Output of a DFT surrogate for real and hypothetical materials:

We ran ML-DFT-r2SCAN on Y7Sc11Co2Pd7Au8 [Imm2] and found that its elastic modulus c11 is 133 GPa.